Neural-network predictions for possibly hypothetical materials (not simulated directly)

ML-r2SCAN+rVV10, against HSE06's band edges gives As at the O position in orthorhombic Sr₂ScGaO₅ a distance of the deepest charge transition level from the closer band edge of 1.82 eV.